Neural-network predictions for possibly hypothetical materials

ML-GGA-PBEsol predicts that Li3 Mg3 N8 Pd1 Tc1 (111̄) (P2/c, No. 13) has a workfunction of 3.87 eV.
ML-r²SCAN predicts that Ba3 Ca1 Mg1 (110) (Cmcm, No. 63) has a workfunction of 2.44 eV.
ML-r²SCAN predicts that Ag3 Al9 Sc2 (111̄) (C2/c, No. 15) has a workfunction of 4.16 eV.
ML-r²SCAN gives the (031) surface of YMoGe (Imma) a workfunction of 3.49 eV.